# Values estimated by a neural network for possibly hypothetical materials

[ML-DFT-r2SCAN] amorphous 38.9B2O3–43.1MgO–18.1GeO2 (mol%) (remark: a learned potential made the glass): total dielectric constant (electronic + ionic) = 6.09
[ML-DFT-r2SCAN] amorphous Ti oxynitride with 43% N (remark: a learned potential made the glass): total dielectric constant (electronic + ionic) = 36.6
[ML-DFT-r2SCAN] amorphous In0.71Sn0.16Al0.13O1.58 (remark: a learned potential made the glass): total dielectric constant (electronic + ionic) = 15.2
[ML-DFT-r2SCAN] amorphous Ga0.45Zn0.28W0.19In0.08O1.645 (remark: a learned potential made the glass): total dielectric constant (electronic + ionic) = 12.0
[ML-DFT-r2SCAN] amorphous Ca0.32Mo0.31N0.08H0.29 (density 2.686 g/cm³) (remark: a learned potential made the glass): total dielectric constant (electronic + ionic) = 15.0
[ML-DFT-r2SCAN] amorphous Co0.21B0.43H0.36 (density 2.154 g/cm³) (remark: a learned potential made the glass): total dielectric constant (electronic + ionic) = 12.9
[ML-DFT-r2SCAN] amorphous Si0.11Te0.12Se0.77 (remark: a learned potential made the glass): total dielectric constant (electronic + ionic) = 10.0
[ML-DFT-r2SCAN] amorphous Ta0.84Y0.16O2.34 (remark: a learned potential made the glass): total dielectric constant (electronic + ionic) = 18.7
[ML-DFT-r2SCAN] amorphous La0.51Y0.29Nb0.1Sr0.1O1.55 (remark: a learned potential made the glass): total dielectric constant (electronic + ionic) = 22.6
[ML-DFT-r2SCAN] amorphous Hf0.66Lu0.34O1.83 (remark: a learned potential made the glass): total dielectric constant (electronic + ionic) = 17.7
[ML-DFT-r2SCAN] amorphous Ge0.29Te0.14Se0.4S0.17 (remark: a learned potential made the glass): total dielectric constant (electronic + ionic) = 9.1
[ML-DFT-r2SCAN] amorphous Ir52Y48 oxide (remark: a learned potential made the glass): total dielectric constant (electronic + ionic) = 17.4
[ML-DFT-r2SCAN] amorphous Ta0.62Ti0.32Sc0.06O2.28 (remark: a learned potential made the glass): total dielectric constant (electronic + ionic) = 21.6
[ML-DFT-r2SCAN] amorphous C60Si34H6 at 2.672 g/cm³ (remark: a learned potential made the glass): total dielectric constant (electronic + ionic) = 12.8
[ML-DFT-r2SCAN] amorphous silicon boron oxynitride (B/(Si+B) = 0.41, N/(N+O) = 0.42) (remark: a learned potential made the glass): total dielectric constant (electronic + ionic) = 4.92
[ML-DFT-r2SCAN] amorphous Ti0.85Si0.15O2 (remark: a learned potential made the glass): total dielectric constant (electronic + ionic) = 23.2
[ML-DFT-r2SCAN] amorphous Ta0.54Y0.46O2.04 (remark: a learned potential made the glass): total dielectric constant (electronic + ionic) = 19.3
[ML-DFT-r2SCAN] amorphous Pb0.72Nb0.11W0.1Bi0.07O1.4 (remark: a learned potential made the glass): total dielectric constant (electronic + ionic) = 21.4
[ML-DFT-r2SCAN] amorphous Si40N15H26C19 at 2.000 g/cm³ (remark: a learned potential made the glass): total dielectric constant (electronic + ionic) = 6.86
[ML-DFT-r2SCAN] amorphous Sn0.48In0.38B0.14O1.74 (remark: a learned potential made the glass): total dielectric constant (electronic + ionic) = 14.2
[ML-DFT-r2SCAN] amorphous Zr63Bi31Ni6 oxide (remark: a learned potential made the glass): total dielectric constant (electronic + ionic) = 24.9
[ML-DFT-r2SCAN] amorphous Ti53Hf38Sr9 oxide (remark: a learned potential made the glass): total dielectric constant (electronic + ionic) = 22.8
[ML-DFT-r2SCAN] amorphous Ga0.26Ge0.04Te0.7 (remark: a learned potential made the glass): total dielectric constant (electronic + ionic) = 21.7
[ML-DFT-r2SCAN] amorphous Sn0.88Ti0.12O2 (remark: a learned potential made the glass): total dielectric constant (electronic + ionic) = 15.5
[ML-DFT-r2SCAN] amorphous Ge89Si11 oxide (remark: a learned potential made the glass): total dielectric constant (electronic + ionic) = 5.37
[ML-DFT-r2SCAN] amorphous Y0.48Zr0.24Hf0.18Al0.1O1.71 (remark: a learned potential made the glass): total dielectric constant (electronic + ionic) = 19.4
[ML-DFT-r2SCAN] amorphous Nb0.84Ta0.16O2.5 (remark: a learned potential made the glass): total dielectric constant (electronic + ionic) = 23.7
[ML-DFT-r2SCAN] amorphous Co48Ga33Ge19 oxide (remark: a learned potential made the glass): total dielectric constant (electronic + ionic) = 11.2
[ML-DFT-r2SCAN] amorphous aluminum lanthanum yttrium oxynitride (La/(Al+La+Y) = 0.14, Y/(Al+La+Y) = 0.11, N/(N+O) = 0.32) (remark: a learned potential made the glass): total dielectric constant (electronic + ionic) = 13.1
[ML-DFT-r2SCAN] amorphous Zr60Ta18Hf14Mg8 oxide (remark: a learned potential made the glass): total dielectric constant (electronic + ionic) = 21.9
[ML-DFT-r2SCAN] amorphous Ga0.31Sb0.36Te0.33 (remark: a learned potential made the glass): total dielectric constant (electronic + ionic) = 26.9
[ML-DFT-r2SCAN] amorphous Al0.68Ba0.19Ti0.13O1.47 (remark: a learned potential made the glass): total dielectric constant (electronic + ionic) = 10.6